Values estimated by a neural network for real and hypothetical materials (not first-principles results):

ML-r2SCAN run on crystalline TiZrC2 on amorphous HfSiO4 (remark: a learned potential made the glass; this method failed a lab check) finished: WF_eff = 4.8 eV
ML-HSE06 + SOC run on junction between InAs₀.₅₆₂₅P₀.₄₃₇₅ and In₀.₅₆₂₅Al₀.₄₃₇₅P grown on GaAs(001) (remark: this method failed a lab check) finished: conduction band offset Ec(In₀.₅₆₂₅Al₀.₄₃₇₅P) − Ec(InAs₀.₅₆₂₅P₀.₄₃₇₅) = 0.6 eV